the BiGaO3/La0.5Y0.5Sc0.75In0.25O3 heterojunction on a (001) KTaO3 substrate was studied in an ML model of a dielectric-dependent hybrid+SOC (remark: this method failed a lab check), where its hole barrier from the first layer into the second layer equals 1.0 eV.
the β-AlGaO3/β-Ga2O3 heterojunction on a (001) β-Al1.25In0.25Ga0.5O3 substrate was studied in an ML model of a dielectric-dependent hybrid+SOC (remark: this method failed a lab check), where its hole barrier from the first layer into the second layer equals -0.1 eV.
the BiAl0.75Sc0.25O3/BaTiO3 heterojunction on a (001) Sr0.5Ca0.5HfO3 substrate was studied in an ML model of a dielectric-dependent hybrid+SOC (remark: this method failed a lab check), where its hole barrier from the first layer into the second layer equals 0.4 eV.
the β-Al0.75In0.5Ga0.75O3/β-AlIn0.25Ga0.75O3 heterojunction on a (010) β-Al2O3 substrate was studied in an ML model of a dielectric-dependent hybrid+SOC (remark: this method failed a lab check), where its hole barrier from the first layer into the second layer equals 0.2 eV.